crystal, space group, functional, separation between the lowest conduction band and the next one of the same spin [eV]
CsCrF4, C2/c, ML-r²SCAN+U, 0.13
Rb2VBr4, I4/mmm, ML-r²SCAN+U+rVV10, 0.09
C5H4FeNO3P, P2_1/c, ML-r²SCAN+rVV10, 0.00
Ba2TaMoO6, P2_1/m, ML-r²SCAN+U, 0.27
NbCr2SnP2O12, P2, ML-r²SCAN+U, 0.07
Cr4CdSb2P4O20, Fdd2, ML-r²SCAN+U, 0.03
BiGdO4, I41/amd, ML-DFT (r2SCAN), 1.59
RbCrV2O7, P2/c, ML-r²SCAN+U, 0.01
Sr2Ni2FeAlO7, Ima2, ML-r²SCAN+U, 0.01
Ba2NiS3, C2/c, ML-r²SCAN+U, 0.03
SrCu2PdO4, Ama2, ML-r²SCAN+U, 0.03
Ca2CrTaO6, I4/m, ML-r²SCAN+U, 0.23
Ca2CrO4, C2/c, ML-r²SCAN+U, 0.01
La2TiV6Zn6O28, P3_221, ML-r²SCAN+U, 0.06
K7PrFe6O2(AsO4)8, P-1, ML-r²SCAN+U, 0.01
CsTlFe2Br8, P-1, ML-r²SCAN+U+rVV10, 0.01
Na2Cr2SnS6, C2/m, ML-DFT (r2SCAN), 0.03
MgMn3Br8, C2/c, ML-r²SCAN+U+rVV10, 0.04
NiCr2O6, C2/m, ML-r²SCAN+U, 0.06
Cs2NaZnFeF8, P-1, ML-DFT (r2SCAN), 0.01
NiTl2V3F12, R-3m, ML-r²SCAN+U, 0.47
Na3Li3MnBr8, R-3m, ML-r²SCAN+U+rVV10, 0.05
MnHSb2O7, P1, ML-r²SCAN+U, 1.19
Ba6Tb2U3SbO18, C2, ML-r²SCAN+U, 0.01
Na6PuO6, R-3, ML-DFT (r2SCAN), 0.02
Cs2NaCuF6, Fm-3m, ML-DFT (r2SCAN), 0.01
NiBaVF6, P-31c, ML-r²SCAN+U, 0.01
NiH2I2, C2/m, ML-r²SCAN+U+rVV10, 0.09
Ba4NbV8Sb3O32, Cmce, ML-r²SCAN+U, 0.00
ReGaMoO7, P-1, ML-r²SCAN+U, 0.07
CrFeCo8As2O16, Pmc2_1, ML-r²SCAN+U, 0.10
TlCe2CuS4, Cmcm, ML-r²SCAN+rVV10, 0.01